Machine-learning estimates, not calculations

formula, symmetry, case, theory, association energy for Ca_Al(-1) + Cl_N(0) → Ca_Al–Cl_N(-1) [eV]
wurtzite AlN, P63mc, Ca_Al-Cl_N complex, estimated HSE06, 0.46